ML-r2SCAN+rVV10 predicts that the neutral Ta vacancy (V_Ta) in tetragonal Ta₂Se [P4/nmm, no. 129] (tantalum-rich environment) has a formation energy of 1.40 eV.
ML-r2SCAN meta-GGA gives orthorhombic Ca₂TlGeN [Cmm2, no. 35] a shear modulus of 34.5 GPa.
ML-r2SCAN meta-GGA gives monoclinic Ra₂SrB₂O₇ [Cm, no. 8] a mean lattice thermal conductivity with one isotope of each element at 300 K by the Boltzmann equation in r2SCAN of 1.14 W/(m K).
ML-r2SCAN meta-GGA gives cubic GdPd₂ [Fd3̄m, no. 227] a plasma frequency of 3.15 eV.
ML-r2SCAN on a learned potential's paths predicts that O vacancy diffusion in monoclinic aluminum vanadate [C2/m, no. 12] (ion charge: -2, path: the easiest) has a migration barrier of 0.65 eV.
ML-r2SCAN meta-GGA predicts that a (0001)-oriented rhombohedral Ba₂₄GeNb₁₅O₆₄ surface [R3m, no. 160] has a surface energy of 0.64 J/m2.
ML-r2SCAN meta-GGA predicts that tetragonal Ta₄Ir₅As₅ [I4̄, no. 82] (remark: without LO-TO splitting) has a highest zone-center phonon of 258 cm-1.
ML-r2SCAN meta-GGA gives a (113̄)-oriented monoclinic Sr₃RhC₄ surface [C2/m, no. 12] a work function of 2.47 eV.
ML-r2SCAN with HSE06's shift predicts that amorphous Ga₃₉Sb₃₂Se₂₉ (remark: a learned potential made the glass; this method failed a lab check) has a predicted Tauc gap of 0.59 eV.
ML-r2SCAN meta-GGA gives a (101̄1)-oriented rhombohedral Tb₂Fe₃Al surface [R3̄m, no. 166] a work function of 2.83 eV.
ML-r2SCAN+rVV10 with HSE06 band edges predicts that Ir (111)/YF₃ (111) has an electron barrier of 4.87 eV.
ML-r2SCAN meta-GGA predicts that orthorhombic CaBi₂S₄ [Pnma, no. 62] has an electronic permittivity of 9.1.